These calculated values have been blurred a little, so none is exact

{"compound": "zinc-blende boron nitride", "space_group": "F4̄3m", "system": "Tiᵢ diffusion, q = +2", "method": "approximate r2SCAN", "migration barrier (in all three dimensions) [eV]": 0.78}